# Predictions of a model fitted to DFT for real and hypothetical materials (not calculations)

Calculations on V on Si's site in KBaYSi2O7 in P21/c (in the growth that favours it most) with ML-r2SCAN with HSE06 band edges (remark: further charges may be stable) yield a ΔHf (EF = E_VBM + Eg/2) of 0.29 eV. With ML-DFT (r2SCAN), we obtain for In6AlZn in P4/mmm a Drude plasma energy ħΩ_p of 9.07 eV.